Predictions of a model fitted to DFT for possibly hypothetical materials

formula & symmetry & method & remark & result \\
\hline
C18H20CuN6O8 & P-1 & ML-r²SCAN+rVV10 & - & energy of formation -0.33 eV per atom \\
C17H12O4 & P-1 & ML-r²SCAN+rVV10 & - & estimated band gap 2.42 eV \\
yttrium osmium chloride Y11OsCl36 & P1 & ML-HSE06 & - & estimated band gap 2.32 eV \\
KNdGeS4 & P21 & ML-r²SCAN+rVV10 & without LO-TO splitting & top optical phonon 425 cm⁻¹ \\